| crystal | functional | remark | valence band offset Ev(Al0.125Ga0.875Sb) − Ev(In0.3125Al0.6875As0.6875Sb0.3125) [eV] |
|---|---|---|---|
| Al0.125Ga0.875Sb/In0.3125Al0.6875As0.6875Sb0.3125 on InP(001) | ML-HSE06 + spin-orbit coupling | this method failed a lab check | 0.77 |